| Crystal | Theory | Remark | Electron barrier from the first layer into the second [eV] |
|---|---|---|---|
| In₀.₆₈₇₅Ga₀.₃₁₂₅As₀.₄₃₇₅P₀.₅₆₂₅/In₀.₁₈₇₅Al₀.₆₂₅Ga₀.₁₈₇₅As₀.₃₇₅Sb₀.₆₂₅ (substrate: InP(001)) | ML-HSE06+SOC | this method failed a lab check | 0.8 |
| In₀.₉₃₇₅Ga₀.₀₆₂₅As₀.₂₅P₀.₇₅/Zn₀.₈₇₅Cd₀.₁₂₅S₀.₅Te₀.₅ (substrate: InP(001)) | ML-HSE06+SOC | this method failed a lab check | 0.7 |
| In₀.₆₈₇₅Al₀.₀₆₂₅Ga₀.₂₅As/MgSe (substrate: In₀.₇₅Al₀.₂₅As(001)) | ML-HSE06+SOC | this method failed a lab check | 1.1 |
| In₀.₁₈₇₅Al₀.₀₆₂₅Ga₀.₇₅As/ZnS₀.₅₆₂₅Se₀.₄₃₇₅ (substrate: ZnS(110)) | ML-HSE06+SOC | this method failed a lab check | 0.4 |
| GaN/In₀.₁₈₇₅Ga₀.₈₁₂₅N (substrate: Al₀.₁₈₇₅Ga₀.₈₁₂₅N(101̄0)) | ML-HSE06+SOC | this method failed a lab check | -0.5 |
| Al0.1875Ga0.8125As0.4375P0.5625/AlAs0.125P0.875 on GaAs(001) | ML-HSE06+SOC | this method failed a lab check | -0.5 |
| GaAs/AlAs₀.₂₅P₀.₇₅ (substrate: AlP(001)) | ML-HSE06+SOC | this method failed a lab check | -0.5 |
| In₀.₃₇₅Ga₀.₆₂₅As₀.₈₇₅P₀.₁₂₅/GaAs (substrate: GaAs(001)) | ML-HSE06+SOC | this method failed a lab check | 0.3 |
| In₀.₁₈₇₅Ga₀.₈₁₂₅As₀.₆₈₇₅Sb₀.₃₁₂₅/In₀.₁₂₅Ga₀.₈₇₅Sb (substrate: InP(001)) | ML-HSE06+SOC | this method failed a lab check | 0.5 |
| AlAs0.75Sb0.25/In0.4375Al0.5625As0.5P0.5 on InP(001) | ML-HSE06+SOC | this method failed a lab check | 0.0 |
| In₀.₈₁₂₅Ga₀.₁₈₇₅As/Al₀.₈₇₅Ga₀.₁₂₅Sb₀.₁₂₅P₀.₈₇₅ (substrate: In₀.₆₂₅Al₀.₃₇₅As(001)) | ML-HSE06+SOC | this method failed a lab check | 0.5 |
| GaP/In₀.₂₅Al₀.₇₅P (substrate: AlP₀.₅₆₂₅Sb₀.₄₃₇₅(001)) | ML-HSE06+SOC | this method failed a lab check | 0.0 |